Surrogate-model predictions

[estimated HSE06] β-Ga2O3, Ni–Mo defect pair (Ni_i–Mo_Ga) (remark: shallow levels aren't counted): (0/+) defect level below the bottom of the conduction band = 0.85 eV
[ML-estimated HSE06] sinoite (Si2N2O), W–P defect pair (WSi–PO) (remark: shallow levels aren't counted): (-/0) defect level below the bottom of the conduction band = 2.47 eV
[ML-predicted HSE06] ordered Hf0.5Zr0.5O2 (space group Pc), vacancy–Sr defect pair (VO–SrZr), long-range-ordered alloy (remark: shallow levels aren't counted): (0/2+) defect level below the bottom of the conduction band = 4.71 eV
[ML-HSE06] polar orthorhombic HfO2 (space group Pca2_1), H–Re defect pair (H_i–Re_Hf) (remark: shallow levels aren't counted): (6-/5-) defect level below the bottom of the conduction band = 0.34 eV
[estimated HSE06] h-BN (space group P6_3/mmc), H–Cd defect pair (H_i–Cd_B) (remark: shallow levels aren't counted): (0/+) defect level below the bottom of the conduction band = 5.13 eV
[ML-estimated HSE06] rutile SnO2 (space group P4_2/mnm), Ta–C defect pair (TaSn–CO) (remark: shallow levels aren't counted): (5+/7+) defect level below the bottom of the conduction band = 1.99 eV
[surrogate HSE06] InGaZnO4 (space group P2/m), Hf on In's site next to interstitial vanadium (V, which isn't a vacancy), an ordered alloy (remark: shallow levels aren't counted): (2+/3+) defect level below the bottom of the conduction band = 0.87 eV
[surrogate HSE06] alpha-Al2O3 (space group R-3c), Ca–Ba defect pair (CaAl–BaAl) (remark: shallow levels aren't counted): (2-/-) defect level below the bottom of the conduction band = 5.82 eV